Estimates for ideal, clean interfaces

a film of P4/nmm CuMnAs(001) on P2$_1$/m PbTi$_3$O$_7$(001) was studied in ML-predicted r2SCAN+rVV10 (remark: this method failed a lab check: work of separation), where its work per unit area to separate the interface into two free surfaces equals 1.23 J/m2.
Li(110)/TiO$_2$(101) (anatase type) was studied in ML-predicted r2SCAN+rVV10 (remark: this method failed a lab check: a work of adhesion's change between two substrates), where its reversible work per unit area to separate the interface into two free surfaces equals 2.12 J/m2.